Predictions of a model fitted to DFT (not first-principles results):

amorphous Zn62In33Si5 oxide by ML-DFT (r2SCAN) (remark: a learned potential made the glass) => static dielectric constant 14
amorphous Si₂₃.₂Mg₁₅.₈La₄.₈O₂₉.₈N₂₆.₄ by ML-DFT (r2SCAN) (remark: a learned potential made the glass) => static dielectric constant 11
amorphous Ti/Si-doped Al₂O₃ (14 cation % Ti and 5 cation % Si) by ML-DFT (r2SCAN) (remark: a learned potential made the glass) => static dielectric constant 10
amorphous Ta67Cr22Zr11 oxide by ML-DFT (r2SCAN) (remark: a learned potential made the glass) => static dielectric constant 18
amorphous antimony-tellurium-selenium (13 at.% Sb, 32 at.% Te and 55 at.% Se) by ML-DFT (r2SCAN) (remark: a learned potential made the glass) => static dielectric constant 26
amorphous In-Si-Zn-O (cation ratio In:Si:Zn = 47:29:24) by ML-DFT (r2SCAN) (remark: a learned potential made the glass) => static dielectric constant 11
amorphous B-Ti-O (cation ratio B:Ti = 70:30) by ML-DFT (r2SCAN) (remark: a learned potential made the glass) => static dielectric constant 8
amorphous W-doped Nb₂O₅ (13 cation % W) by ML-DFT (r2SCAN) (remark: a learned potential made the glass) => static dielectric constant 21
amorphous Hf93La7 oxide by ML-DFT (r2SCAN) (remark: a learned potential made the glass) => static dielectric constant 20
amorphous Te49Zn43In8 oxide by ML-DFT (r2SCAN) (remark: a learned potential made the glass) => static dielectric constant 16
amorphous Te44S56 by ML-DFT (r2SCAN) (remark: a learned potential made the glass) => static dielectric constant 19
amorphous Hf-In-Ti-O (cation ratio Hf:In:Ti = 39:33:28) by ML-DFT (r2SCAN) (remark: a learned potential made the glass) => static dielectric constant 20